Machine-learning estimates, not calculations

With ML-predicted HSE06, we obtain for the Li_i–Sn_Si pair in beta-Si3N4 (space group P6_3/m, no. 176) (remark: shallow levels aren't counted) an E(+/−) - E_VBM of 3.36 eV.